Properties predicted by machine learning for materials that may not exist:

ML-r²SCAN+rVV10 run on NaMg2(SeO3)2(OH)·H2O (No. 2) (remark: without LO-TO splitting) finished: highest-frequency Γ mode without LO–TO splitting = 3711 cm⁻¹
an ML model of the study of adsorption in HSE06 (starting from r²SCAN's structures) run on Y6SnS12 (yttrium tin sulfide) (No. 1), (110) slab finished: DFT-HSE06 adsorption energy of atomic fluorine = -0.3 eV
an ML model of the study of a defect (r²SCAN, against HSE06's band edges) run on Ra2ZrSnO6 (Fm-3m), interstitial Cd (remark: further charges may be stable) finished: ΔEf of the defect at midgap under optimal growth conditions for its formation = 5.2 eV
ML-r2SCAN run on BaSrP2O7 (Pnma) (remark: without LO-TO splitting) finished: highest-frequency Γ mode without LO–TO splitting = 1194 cm⁻¹
ML-r2SCAN run on Sn3GeC28N40 (No. 9) finished: hole effective mass = 15 m_0
ML-PBEsol+U run on KZrS2F (No. 62) (remark: without LO-TO splitting) finished: highest-frequency Γ mode without LO–TO splitting = 500 cm⁻¹
ML-r²SCAN+U run on Ir3CrTi2O9 (C2/m) finished: hole effective mass = 1.9 m_0
ML-r²SCAN+rVV10 with HSE06 band edges run on Sn(100) on top of BAs(110) finished: Schottky barrier Φn = 1.5 eV